Learned estimates of DFT results for known or invented materials (not simulated directly):

[ML-HSE06] 56.9Al2O3–26.6La2O3–16.5SiO2 glass (mol%) (remark: a learned potential made the glass): predicted band gap including tail states = 5.35 eV
[ML-HSE06] Si0.87Ti0.1Mg0.03O1.133N0.558 glass (remark: a learned potential made the glass): predicted band gap including tail states = 3.16 eV
[ML-r2SCAN+D3] Ga6Se4Sb3Te87 glass (remark: a learned potential made the glass): predicted band gap (tail states excluded) = 0.85 eV
[ML-HSE06] amorphous Al66La26Te8 oxide (remark: a learned potential made the glass): predicted band gap including tail states = 4.87 eV